Rough figures, taken from calculations and perturbed at random.

The approximate HSE06 hybrid DFT number for the metastable (5+/4+) CTL above the VBM of an In atom occupying a Hf lattice site paired with a S atom occupying an O lattice site (In_Hf–S_O) in baddeleyite-type HfO₂ (remark: In_Hf–S_O(+5) can rearrange into a lower defect; In_Hf–S_O(+5) may not be converged; a level of In_Hf–S_O may be missing) is 1.9 eV.
For Si in place of Al, Ga or In at the interface of In0.5Al0.5P on In0.5Ga0.5P(001) (1.55×10¹⁴ per cm²), approximate r2SCAN meta-GGA gives the dopant energy at the interface relative to that in bulk In₀.₅Ga₀.₅P as about -0.02 eV.
Our approximate r2SCAN meta-GGA estimate of the upper-bound migration barrier for 3D percolation for Al migration by the interstitial mechanism in ZrO2 (P42/nmc, tetragonal, charge +3) (remark: 1 of the search's elastic bands or relaxations gave no result, which could hide a lower path; The r2SCAN search in 96 sites also met a path whose top is at only about 2.1 eV) is 3.9 eV.
Based on approximate r2SCAN meta-GGA, the segregation energy from bulk Si for Na as an interstitial at the interface of Ge on Si(001) (0.84×10¹⁴ per cm²) is estimated at -0.31 eV.
The value we adopt for the approximate r2SCAN with HSE06 band edges p-type barrier height of Ag₃Sb on top of diamond(100) (remark: this method failed its lab check) is about 1.09 eV.
When the WSSe monolayer (S side down)/graphite interface is treated with approximate r2SCAN+rVV10, the work of adhesion W_adh for rigid separation is about 0.68 J/m².
The value we adopt for the approximate r2SCAN meta-GGA pairing energy (energy released on pairing) for Hf_Si (q = 0) + N_O (q = -1) -> (Hf_Si-N_O) (q = -1) of a Hf atom occupying a Si lattice site paired with a N atom occupying an O lattice site (Hf_Si–N_O) in α-quartz SiO₂ is -0.43 eV.
Next is sample 23 of the contact of amorphous Ti₀.₅₀Si₀.₅₀ on silicon with Si replaced by B at plane 2, site 1 (4 Si neighbours), where approximate HSE06 (VASP, unrelaxed, k points: 2) puts the electron SBH shift at about 0.54 eV.
Based on approximate HSE06 hybrid DFT, the (+/0) CTL above the VBM for C on O's site next to P on Si's site in alpha-quartz SiO2 (P3221) is estimated at 3.1 eV.
The approximate r2SCAN+rVV10 with HSE06 band edges result for the VBM of SnSe relative to In₂Se₃-tet of In2Se3-tet/SnSe bilayer (remark: this method failed a lab check: barrier for holes) is 0.86 eV.
Q: What is the approximate r2SCAN meta-GGA work of adhesion Wad for rigid separation for largely disordered LuNi on amorphous Al2O3 (remark: a learned potential made the glass)? A: about 4.72 J/m².
Turning to interstitial F (Fᵢ) diffusion in ordered ferroelectric HfZrO₄ (Pc, q = -1), the approximate r2SCAN meta-GGA upper-bound migration barrier for 3D percolation amounts to about 2.20 eV.
For reference, the approximate r2SCAN meta-GGA energy barrier for migration within the (0 0 1) plane for interstitial Ta (Taᵢ) diffusion in rutile SnO₂ (P4₂/mnm, q = +3) (remark: At the lowest form or the saddle a carrier is only weakly bound, and spreads over much of the supercell) is 1.69 eV.
Question: For Al for Si in plane 2 (site 1, with 4 Si as neighbours) at a contact of amorphous Ti0.50Si0.50 on Si, sample 6, what is the E_seg relative to the bulk in approximate r2SCAN (VASP, unrelaxed)? Answer: about -0.92 eV.
Here the pairing energy (energy released on pairing) for Fermi level at the conduction band minimum for a S atom occupying an O lattice site paired with a S atom occupying an O lattice site (S_O–S_O) in wurtzite ZnO is given by approximate HSE06 hybrid DFT as -0.03 eV.
